ML estimates for real and hypothetical materials (not simulated directly):

[ML-DFT-r2SCAN] Y4TiBe5Si5 [P2]: V/N = 17 A^3/atom
[ML-DFT-r2SCAN] Lu6Hg3S5O10 [P-3m1]: V/N = 16 A^3/atom
[ML-DFT-r2SCAN] hafnium titanium antimonide HfTi2Sb [I-4]: V/N = 20 A^3/atom
[ML-DFT-r2SCAN] Hf2Sc8Fe5Ir5 intermetallic [P21/m]: V/N = 17 A^3/atom
[ML-DFT-r2SCAN] Sr3Ga2Ge3O12 [Ia-3d]: V/N = 12 A^3/atom
[ML-r²SCAN+U] PuPtP2O7 [C2]: V/N = 13 A^3/atom
[ML-DFT-r2SCAN] Au2RhNi3Ga4 intermetallic [P-4m2]: V/N = 14 A^3/atom
[ML-r²SCAN+U] Ba2Sb2NiW2O12 [R-3m]: V/N = 15 A^3/atom